Surrogate-model predictions

Formula	Symmetry	Case	Method	Remark	Result
HfZrO4	Pc	substitutional Ca on the Zr sublattice next to a H interstitial, an ordered alloy	ML-predicted HSE06	shallow levels aren't counted	ε(+1/-1) above the valence band maximum 1.02 eV
bulk 2H-MoS2	-	indium in place of one molybdenum atom beside a Br_S substitution	ML-HSE06	shallow levels aren't counted	thermodynamic charge transition level (0/-1) from the valence band 0.06 eV
rutile GeO2	-	C_O substitutional defect paired with Al occupying one Ge site at nearest-neighbour distance	estimated HSE06	shallow levels aren't counted	energy of the -1/-2 transition above the valence band top 2.98 eV
Cu2O	Pn-3m	one P atom in place of a host O atom paired with a vacancy left by a missing O atom at nearest-neighbour distance	ML-HSE06	shallow levels aren't counted	transition level above valence band (0/-1) 0.73 eV
3C-SiC	-	S on C's site next to S on C's site	surrogate HSE06	shallow levels aren't counted	+4/+3 ionization level above the VBM 1.68 eV
monoclinic ZrO2	-	B on Zr's site next to Ge on Zr's site	ML-HSE06	shallow levels aren't counted	location of ε(+2/+1) above the valence band edge 0.51 eV
2H-WSe2	-	In on W's site next to Ta on W's site	estimated HSE06	shallow levels aren't counted	transition level above valence band (-2/-3) 1 eV
wurtzite AlN	-	Mn at an interstitial site as a nearest neighbour of substitutional C on the N site	ML-HSE06	shallow levels aren't counted	thermodynamic +3/+2 level above the valence band 0.71 eV
low quartz (SiO2)	-	nearest-neighbour pair of the P-on-Si substitution and substitutional Be on the Si site	estimated HSE06	shallow levels aren't counted	transition level above valence band (-1/-3) 7.64 eV
C	Fd-3m	first-neighbour pair formed by interstitial Co and substitutional W on the C site	surrogate HSE06	shallow levels aren't counted	ε(+3/+2) − E_V 1.07 eV
polar orthorhombic HfO2	-	H interstitial with interstitial Mn as its nearest neighbour	ML-estimated HSE06	shallow levels aren't counted	ε(-2/-3) above the valence band maximum 5.67 eV
β-Ga2O3	-	Be on Ga's site next to interstitial Cl	ML-HSE06	shallow levels aren't counted	ε(0/-1) − E_V 3.4 eV
β-Si3N4	-	Be occupying one Si site next to Lu substituting for Si	ML-HSE06	shallow levels aren't counted	ε(+1/0) referenced to the valence band edge 0.31 eV
α-GaN	-	C on Ga's site next to Ta on Ga's site	ML-estimated HSE06	shallow levels aren't counted	position of the +1/0 level above the VBM 3.01 eV
wurtzite ZnO	-	complex of N replacing an O atom and a K interstitial	ML-predicted HSE06	shallow levels aren't counted	ε(+4/+1) referenced to the valence band edge 0.09 eV
zircon-type HfSiO4	-	complex of Sc replacing a Si atom and Zn at a Si site	surrogate HSE06	shallow levels aren't counted	energy of the +2/+1 transition above the valence band top 0.2 eV
rhombohedral perovskite LaAlO3	-	nearest-neighbor pair of a vacancy on the La site and Fe replacing an Al atom	estimated HSE06	shallow levels aren't counted	transition level above valence band (+2/+1) 0.28 eV
bixbyite Y2O3	-	Mg on Y's site next to S on O's site	ML-HSE06	shallow levels aren't counted	transition level above valence band (+3/+1) 1.55 eV
Si2N2O	Cmc21	C interstitial beside substitutional Sn on the Si sublattice	estimated HSE06	shallow levels aren't counted	transition level above valence band (-2/-4) 6.21 eV
diamond-cubic Ge	Fd-3m	1NN complex of substitutional Au on the Ge site with substitutional Pt on the Ge site	surrogate HSE06	shallow levels aren't counted	location of ε(0/-1) above the valence band edge 0.21 eV
zinc-blende CdTe	-	nearest-neighbor pair of an Y_Cd substitution and Ga substituting for Te	ML-predicted HSE06	shallow levels aren't counted	ε(+2/+1) referenced to the valence band edge 0.05 eV
diamond cubic Si	-	extra Cl atom between lattice sites immediately neighbouring Co at an interstitial site	ML-estimated HSE06	shallow levels aren't counted	+2/+1 thermodynamic level (from VBM) 0.57 eV
rutile TiO2	P42/mnm	W substituting for Ti next to Nb substituting for Ti	surrogate HSE06	shallow levels aren't counted	transition level for +2/+1 relative to the VBM 3 eV
zinc-blende SiGe	-	Sb_Si-Ge_i complex, an ordered alloy	estimated HSE06	shallow levels aren't counted	thermodynamic charge transition level (+1/0) from the valence band 1.02 eV